Surrogate-model predictions

Compound; Method; Work of separation (WoS) [J/m²]
CuAu-type NbIr(110)/cubic TaN(100) stack; ML-estimated r2SCAN+rVV10; 3.67
P42/mnm MgF2(110) on P21 Te2O5(001); ML-estimated r2SCAN+rVV10; 0.77